All values below are estimates from a machine-learned model of what the named method would give, not calculations or measurements. Some random noise has been added.

Based on surrogate HSE, the E_bind (neutral pair from neutral constituents, > 0 is attractive) for a substitutional vanadium dopant paired with zinc at an interstitial site in cubic diamond (C) is estimated at 4.9 eV.
In the case of the first-neighbour pair formed by a single fluorine adatom and the Ru_Mo substitutional defect in single-layer MoSe$_2$, the neutral complex binding energy from surrogate HSE is 1.20 eV.
Going by surrogate HSE, the binding energy of the complex (positive if bound) for neutral defects for the Cu_i–Pd_i pair in GaSb (gallium(III) antimonide) should be 1.1 eV.
Surrogate HSE | the Cu-vacancy pair (Cu_{Y}–Va_{O}) in cubic yttrium oxide (Ia-3) | Eb (positive = bound) for neutral defects | about 6.5 eV
For the pair binding energy (neutral charge states, negative if unbound) for phosphorus at a site normally held by S adjacent to one fluorine atom adsorbed on the sheet in single-layer MoS$_2$, the surrogate HSE value is about 2.6 eV.
Here the binding energy (positive if they attract) (between neutral defects) for a $\mathrm{Sb_{Zn}}$-$\mathrm{Sb_{Zn}}$ pair in zinc-blende ZnTe is given by surrogate HSE as 0.96 eV.
Turning to Al on Hf's site next to interstitial N in HfZrO4 (Pc, an ordered alloy), the surrogate HSE binding energy (positive if they attract) (between neutral defects) amounts to 2.0 eV.
For reference, the surrogate HSE binding energy E_b (positive means attraction) for neutral defects for substitutional P on the Zn site next to substitutional Nb on the Zn site in zinc telluride is 1.04 eV.
Turning to interstitial Mo next to interstitial Pt in cubic BAs (F-43m), the surrogate HSE binding energy of the complex (neutral defects, positive = bound) amounts to about 1.6 eV.
For the H–Bi complex (Hᵢ–Bi(Sb)) in gallium antimonide, the surrogate HSE binding energy (positive if they attract) (between neutral defects) is 0.6 eV.
Evaluating the binding energy (positive if they attract) (between neutral defects) for a missing N atom adjacent to a Cu dopant on a N site in sinoite (Si2N2O) with surrogate HSE gives 2.1 eV.
Result for the complex formed by Sb on the Zn site and interstitial Li in Te1 Zn1, surrogate HSE level, binding energy of the complex for neutral pair from neutral constituents (energy released on pairing): 0.98 eV.
The value we adopt for the surrogate HSE binding energy (positive if they attract) (between neutral defects) of the Ti–Sr complex (Tiᵢ–Sr(Al)) in θ-aluminium oxide (C2/m) is 6.3 eV.
